# Machine-learning estimates for possibly hypothetical materials (not simulated directly)

- hexagonal La2YHf6 [P6/mmm]: ML-r2SCAN transverse elastic wave velocity v_t 1.99 km/s
- cubic Ra4SrFe3O12 [Im-3m]: ML-r2SCAN+U average volume per atom 14.2 Å³ per atom
- rhombohedral MgPd4Ga3 [R-3m]: ML-r2SCAN DOS(E_F) 0.323 per eV per atom
- orthorhombic MgIn2 [Cmcm]: ML-r2SCAN smallest principal plasma frequency 7.51 eV